a-In2O3/4H-SiC interface
functional: ML-r2SCAN with hybrid band edges
remark: a learned potential made the glass; this method failed a lab check
conduction-band offset ΔEc (In2O3 relative to 4H-SiC): -1.85 eV

a-InLaO3/4H-SiC interface
functional: ML-r2SCAN with hybrid band edges
remark: a learned potential made the glass; this method failed a lab check
conduction-band offset ΔEc (InLaO3 relative to 4H-SiC): -1.26 eV

a-Lu2Zr2O7/4H-SiC interface
functional: ML-r2SCAN with hybrid band edges
remark: a learned potential made the glass; this method failed a lab check
conduction-band offset ΔEc (Lu2Zr2O7 relative to 4H-SiC): 0.35 eV

a-Zn0.9Hf0.1O1.1/SiGe3 interface
functional: ML-r2SCAN with hybrid band edges
remark: a learned potential made the glass; this method failed a lab check
conduction-band offset ΔEc (Zn0.9Hf0.1O1.1 relative to SiGe3): 0.02 eV

a-Al0.6Si0.4N1.13/monolayer MoSe2 interface
functional: ML-r2SCAN with hybrid band edges
remark: a learned potential made the glass; this method failed a lab check
conduction-band offset ΔEc (Al0.6Si0.4N1.13 relative to MoSe2): 1.27 eV

a-Zn0.6Ga0.4O1.2/4H-SiC interface
functional: ML-r2SCAN with hybrid band edges
remark: a learned potential made the glass; this method failed a lab check
conduction-band offset ΔEc (Zn0.6Ga0.4O1.2 relative to 4H-SiC): -1.45 eV

amorphous Tm0.5Zn0.5O0.91N0.23 on Si3Ge
functional: ML-r2SCAN with hybrid band edges
remark: a learned potential made the glass; this method failed a lab check; 4f levels left out
conduction-band offset ΔEc (Tm0.5Zn0.5O0.91N0.23 relative to Si3Ge): 0.68 eV

a-Ti0.8B0.2O1.38Nb0.35/4H-SiC interface
functional: ML-r2SCAN with hybrid band edges
remark: a learned potential made the glass; this method failed a lab check
conduction-band offset ΔEc (Ti0.8B0.2O1.38Nb0.35 relative to 4H-SiC): -0.43 eV

a-Nb0.8Y0.2O2.3/GaN interface
functional: ML-r2SCAN with hybrid band edges
remark: a learned potential made the glass; this method failed a lab check
conduction-band offset ΔEc (Nb0.8Y0.2O2.3 relative to GaN): 0.94 eV

amorphous In2Ti2O7 on SiGe3
functional: ML-r2SCAN with hybrid band edges
remark: a learned potential made the glass; this method failed a lab check
conduction-band offset ΔEc (In2Ti2O7 relative to SiGe3): 0.57 eV

a-Tb0.9Hf0.1O1.55/monolayer WS2 interface
functional: ML-r2SCAN with hybrid band edges
remark: a learned potential made the glass; this method failed a lab check; 4f levels left out
conduction-band offset ΔEc (Tb0.9Hf0.1O1.55 relative to WS2): 2.98 eV

a-SiO1.45P0.36/monolayer MoS2 interface
functional: ML-r2SCAN with hybrid band edges
remark: a learned potential made the glass; this method failed a lab check
conduction-band offset ΔEc (Si1O1.45P0.36 relative to MoS2): 2.87 eV